CsK2Li3As2 (R-3m), (0001) surface by ML-r2SCAN+rVV10 → surface energy 0.27 J/m2